Output of a DFT surrogate for possibly hypothetical materials (not calculations)

Within an ML model of the study of a defect (r2SCAN, against HSE06's band edges), Na in an interstitial position in PtS (No. 84) (remark: further charges may be stable) is found to have a defect's formation energy in mid-gap, under the growth that favours it of 1.9 eV.
Within ML-r²SCAN, the (001) surface of Ta5Si2S4 (I4/mcm) is found to have a work function of 5.2 eV.
Within ML-r²SCAN, MnPt2As2 (No. 129) is found to have a predicted band gap of 0.0 eV.
α-TaO(PO4) was studied in ML-r²SCAN (remark: without LO-TO splitting), where its highest zone-center phonon frequency equals 1149 cm⁻¹.